Estimated by a model fitted to DFT

tetragonal SrTiO3, nearest-neighbour configuration of In on the Sr sublattice and S on the O sublattice by ML-predicted HSE06 (remark: shallow levels aren't counted) → ε(+3/+1) referenced to the valence band edge 1.5 eV
alpha-GaN, complex of the Re_Ga substitutional defect and the Li_Ga substitutional defect at nearest-neighbour separation by estimated HSE06 (remark: shallow levels aren't counted) → transition level above valence band (+2/+1) 0.37 eV
bixbyite In2O3, S occupying one O site as a nearest neighbour of substitutional Al on the In site by estimated HSE06 (remark: shallow levels aren't counted) → transition level for +2/0 relative to the VBM 1.75 eV
4H-SiC in P63mc, Al at a C site paired with a H_i interstitial by surrogate HSE06 (remark: shallow levels aren't counted) → 0/-2 level, VBM-referenced 2.77 eV
m-HfO2, Cd on Hf's site next to interstitial C by ML-estimated HSE06 (remark: shallow levels aren't counted) → 0/-1 ionization level above the VBM 3.47 eV
2H-WS2 in P63/mmc, Y on W's site next to Y on W's site by surrogate HSE06 (remark: shallow levels aren't counted) → ε(-1/-2) − E_V 0.82 eV
zinc-blende GaAs, lanthanum replacing a gallium atom beside chlorine substituting for arsenic by surrogate HSE06 (remark: shallow levels aren't counted) → thermodynamic +2/0 level above the valence band 0.9 eV
bulk hexagonal BN, complex of Ti at a B site and an extra, interstitial Co atom by ML-HSE06 (remark: shallow levels aren't counted) → (+2/+1) level measured from the valence band maximum 1.61 eV